Surrogate-model predictions

{"formula": "monoclinic hafnia", "case": "As replacing O complexed with an interstitial Be atom", "xc": "ML-DFT-HSE06", "binding energy (positive if they attract) (As_O(+3) + Be_i(+2) → As_O–Be_i(+5)) [eV]": -0.8}
{"formula": "Si (silicon)", "sg": "Fd-3m, #227", "case": "Si-vacancy-assisted migration of Si-site Cd, diamond-cubic, doubly positive", "xc": "ML-DFT-r2SCAN", "migration barrier [eV]": 1.35}
{"formula": "wurtzite AlN", "sg": "P63mc", "case": "Si on N's site next to Zn on Al's site", "xc": "estimated DFT-HSE06", "remark": "shallow levels aren't counted", "transition level above valence band (+5/+4) [eV]": 0.01}
{"formula": "zinc-blende GaP", "sg": "F-43m", "case": "Nb on Ga's site next to Se on P's site", "xc": "ML-estimated DFT-HSE06", "binding energy (positive if they attract) (Fermi level at the conduction band's bottom) [eV]": 0.8}
{"formula": "ceria (cerium dioxide)", "sg": "Fm-3m, #225", "case": "Si replacing Ce complexed with a native O interstitial", "xc": "estimated DFT-HSE06", "remark": "shallow levels aren't counted", "transition level above valence band (+3/+2) [eV]": 0.54}
{"formula": "monoclinic ZrO2", "sg": "P21/c", "case": "Se on O's site next to Si on Zr's site", "xc": "surrogate DFT-HSE06", "binding energy (positive if they attract) (Fermi level at mid-gap) [eV]": 1.48}
{"formula": "4H-silicon carbide", "sg": "P6₃mc, #186", "case": "Ru replacing C complexed with an interstitial H atom", "xc": "surrogate DFT-HSE06", "binding energy (positive if they attract) (between neutral defects) [eV]": 2.59}
{"formula": "wurtzite GaN", "sg": "P63mc", "case": "As on Ga's site next to Fe on Ga's site", "xc": "surrogate DFT-HSE06", "remark": "shallow levels aren't counted", "transition level above valence band (0/-1) [eV]": 2.91}